Predictions of a model fitted to DFT for real and hypothetical materials (not first-principles results).

ML-DFT (r2SCAN) run on C6H8B2O4 (space group P-1) finished: electronic dielectric constant = 2.7
ML-r2SCAN and r2SCAN+rVV10 run on BaSr2La3Ga3Te6S3 (space group Cmcm) finished: εs = 16
ML-HSEsol run on Be2HgMgSe4 (space group I-42m) finished: heat of formation = -0.8 eV atom⁻¹
ML-r2SCAN+U run on AlGaNiO4 (space group Imma), T/K = 300 finished: κ_lat without phonon-isotope scattering = 42 W/(m·K)
ML-DFT (r2SCAN) run on Sr6ZnGa2 (space group Immm) finished: compression modulus = 20 GPa
ML-DFT (r2SCAN) run on AsLa2O2 (space group I4/mmm) finished: plasma frequency = 3.6 eV
ML-hybrid DFT (HSE06) run on Ga5Mn4O15P5V (space group Cm) finished: estimated band gap Eg = 1.7 eV
ML-hybrid DFT (HSE06) run on HfLi2SeTe2 (space group C2/m), hafnium-on-lithium antisite (remark: further charges may be stable) finished: charge-state transition level (1+/0) referenced to the VBM = 1.3 eV
ML-DFT (r2SCAN) run on AuIn(0 0 1) slab (space group Cmcm) finished: workfunction = 4.3 eV
ML-DFT (r2SCAN) run on BaTi electrode on amorphous HfSiO4, with 4.5 O/nm² at the interface (remark: a learned potential made the glass) finished: unrelaxed work of adhesion = 2.4 J/m²
ML-DFT (r2SCAN) run on CrHfTa (space group Cmcm) finished: G = 55 GPa
ML-r2SCAN with HSE06 band edges run on OZn (space group P6_3mc), substitutional fluorine on the oxygen site, optimal growth conditions for forming the defect (remark: further charges may be stable) finished: ΔHf (EF = E_VBM + Eg/2) = -0.7 eV
ML-DFT (r2SCAN) run on amorphous As38Ga34Ge28 (remark: a learned potential made the glass) finished: total dielectric constant (electronic + ionic) = 19
ML-HSE06 + SOC run on Al0.875Ga0.125As/InAs0.375P0.625 on GaSb(001) (remark: this method failed a lab check) finished: CBM of InAs0.375P0.625 relative to Al0.875Ga0.125As = -0.5 eV
ML-DFT (r2SCAN) run on CuLaMgSe3 (space group Cmcm) finished: mh* = 1.0 m0
ML-r2SCAN+rVV10 with HSE06 band edges run on MAX-phase Ti2AlN(0001) deposited on cubic AlP(110) (remark: this method failed a lab check) finished: n-type barrier height = 0.4 eV
ML-r2SCAN with HSE06 band edges run on t-LaNbO4, substitutional zirconium on the lanthanum site, optimal growth conditions for forming the defect (remark: further charges may be stable) finished: ΔHf (EF = E_VBM + Eg/2) = -0.2 eV
an ML model of a learned potential run on amorphous Ge33As14Si11Se42 finished: dens. = 4.3 g/cm^3
ML-r2SCAN+rVV10 with HSE06 band edges run on orthorhombic FeAl3Si2(001) deposited on trigonal BaMg2P2(0001) (remark: this method failed a lab check) finished: n-type barrier height = 0.2 eV
an ML model of a dielectric-dependent hybrid + SOC run on KNbO3/Sr0.5Ba0.5HfO3 interface on a (001) KTaO3 substrate (remark: this method failed a lab check) finished: CBM of Ba0.5Sr0.5HfO3 relative to KNbO3 = 2.7 eV
ML-hybrid DFT (HSE06) run on Ag2CaGeSe3S (space group Cm) finished: estimated band gap Eg = 1.3 eV
ML-r2SCAN+rVV10 with HSE06 band edges run on 1L-InSe on a Bi(0001) electrode (remark: this method failed a lab check) finished: n-type barrier height = 0.3 eV
an ML model of a dielectric-dependent hybrid + SOC run on LaYO3/LaLu0.75Al0.25O3 interface on a (001) PbZrO3 substrate (remark: this method failed a lab check) finished: VBM of LaYO3 relative to LaAl0.25Lu0.75O3 = -0.4 eV
ML-DFT (r2SCAN) run on Sr2La10As3Pd22 (space group P2/m), (001) surface finished: OH adsorption energy (r2SCAN) = -1.6 eV
ML-DFT (r2SCAN) run on LuPd2F11 (space group I4/mcm) finished: electron effective mass m* = 1.5 m0
ML-DFT (r2SCAN) run on Rh3SnB (space group I4/mcm) finished: plasma frequency = 2.0 eV
ML-DFT (r2SCAN) run on ErAu on CdZnTe2(110) finished: specific interface energy γi = -0.3 J/m²
ML-r2SCAN with HSE06's shift run on amorphous MgO–HfO2–Al2O3 (59.9 mol% MgO, 27.1 mol% HfO2, 13 mol% Al2O3) (remark: a learned potential made the glass; this method failed a lab check) finished: estimated Tauc gap energy ET = 5.4 eV
ML-DFT (r2SCAN) run on crystalline Mn3Au electrode on amorphous ZrO2 (remark: a learned potential made the glass; this method failed a lab check) finished: Φm,eff = 4.3 eV
an ML model of a dielectric-dependent hybrid + SOC run on β-Ga2O3/β-AlGa0.75In0.25O3 interface on a (−201) β-Al1.5In0.25Ga0.25O3 substrate (remark: this method failed a lab check) finished: VBM of β-Ga2O3 relative to β-AlIn0.25Ga0.75O3 = 0.0 eV
ML-r2SCAN+rVV10 with HSE06 band edges run on Be(0001)/CaCO3(10−14) finished: n-type barrier height = 3.8 eV
ML-DFT (r2SCAN) run on Be4Rh2Zr3(0001) slab (space group R-3m) finished: E_surf = 2.0 J/m²